Crystal & Symmetry & Case & Theory & Remark & Result \\
\hline
a-Si$_{22.7}$Mg$_{12.1}$Ti$_{4.3}$O$_{50.5}$N$_{10.4}$ & - & - & ML-r²SCAN & a learned potential made the glass & predicted energy gap including band tails 2.47 eV \\
(131) ZrCd$_2$ surface & Fddd & - & an ML model of the study of adsorption in HSE06 (starting from r2SCAN+rVV10's structures) & - & oxygen adsorption energy calculated with the HSE06 hybrid functional -2.24 eV \\
Ti$_3$Be$_4$Sn$_5$ & R-3m & - & ML-r²SCAN & - & E$_{form}$ -0.11 eV per atom \\
Gd4GeO8 & Pnma & interstitial H & an ML model of the study of a defect (r2SCAN, against HSE06's band edges) & further charges may be stable & defect formation enthalpy at mid-gap E$_F$ under the growth conditions most favourable to the defect 0.77 eV \\